the H-phase Ti2AlN(0001)/orthorhombic Bi2S3(100) contact was studied in ML-r2SCAN+rVV10 with HSE06 band edges (remark: this method failed a lab check), where its electron barrier equals 0.27 eV. the cubic ScSe(100)/tetragonal CuGaS2(110) contact, lattice match 2 was studied in ML-r2SCAN+rVV10 with HSE06 band edges (remark: this method failed a lab check), where its electron barrier equals 0.86 eV. Within ML-r2SCAN+rVV10 with HSE06 band edges, the rhombohedral Y2C(0001)/γ-Sr2GeSe4(100) contact (remark: this method failed a lab check) is found to have an electron barrier of 0.27 eV. Within ML-r2SCAN+rVV10 with HSE06 band edges, Cmcm V2B3(010) on F-43m CdTe(110) (remark: this method failed a lab check) is found to have an electron barrier of 0.06 eV.